Source of all values: a machine-learned model estimating the named method's output, not calculations or measurements. Some random noise has been added.

In ML-estimated r2SCAN+rVV10, the work of separation (relaxed separated slabs minus the joined interface, per unit area, with the impurity on its preferred side) associated with Sr(001) on Zr-ended aluminium diboride-type ZrB2(0001) with 11.5 atoms of B per square nanometre between them (remark: this method has passed no lab check, and failed one on pairs that react) is about 2.47 J/m².
For Ru at an interstitial site at the interface of Na on Ge(111) (remark: an idealized interface), we find the ML-estimated r2SCAN segregation energy (dopant energy at the best interface site minus that inside the semiconductor) to be -1.1 eV.
Turning to interstitial Ni where Rh meets Si(001) (remark: an idealized interface), the ML-estimated r2SCAN interface segregation energy amounts to -1.14 eV.
Evaluating the segregation energy (best interface site versus semiconductor bulk, negative values favour pile-up) for C at an interstitial site at the interface that Si(111) forms with Cd (hcp) (remark: an idealized interface) with ML-estimated r2SCAN gives about -1.3 eV.
ML-estimated r2SCAN+rVV10 puts the relaxed separation energy per unit area for a layer of Mg(0001) on a substrate of YF3(010) (β-YF3 structure) with N impurities at 9.9e14 cm⁻² sandwiched between them (remark: this method failed a lab check: a work of adhesion's change between two substrates) at 0.8 J/m2.
Modelling the Mo-on-B substitution next to one H atom in place of a host N atom in bulk hexagonal BN with ML-estimated HSE06, one finds that the binding energy (cost of moving the two defects far apart, all species neutral) is 4.5 eV.
Estimated binding energy (drop in energy from two distant neutral defects to one neutral pair) for the Pd_i defect paired with a single F interstitial at nearest-neighbour distance in zinc-blende AlAs (ML-estimated HSE06): about 1.3 eV.
